Machine-learning estimates for materials that may not exist (not calculations)

When monoclinic Nb6Si4Ge2Ir3 [C2] is calculated with ML-DFT (r2SCAN), the square root of the mean-square Fermi velocity is 2.5 ×10⁵ m/s.
When Sr8FeAu2P [P2/m] is calculated with ML-DFT (r2SCAN), the square root of the mean-square Fermi velocity is 2.4 ×10⁵ m/s.
We ran ML-DFT (r2SCAN) on Sc31Zn22In2Co7 [P-42m] and found that its square root of the mean-square Fermi velocity is 2.5 ×10⁵ m/s.
When Ta4Nb6Pd25Pt5 [C2/m] is calculated with ML-DFT (r2SCAN), the square root of the mean-square Fermi velocity is 2.8 ×10⁵ m/s.
When tetragonal RhTeZn2 [P4/mmm] is calculated with ML-DFT (r2SCAN), the square root of the mean-square Fermi velocity is 7.3 ×10⁵ m/s.
When tetragonal Sc4GaSn [P4/mcc] is calculated with ML-DFT (r2SCAN), the square root of the mean-square Fermi velocity is 2.4 ×10⁵ m/s.
When TiNbGe [Pnma] is calculated with ML-DFT (r2SCAN), the square root of the mean-square Fermi velocity is 3.1 ×10⁵ m/s.
We ran ML-DFT (r2SCAN) on hexagonal Ta3Nb21Pd4N4 [P-6m2] and found that its square root of the mean-square Fermi velocity is 2.2 ×10⁵ m/s.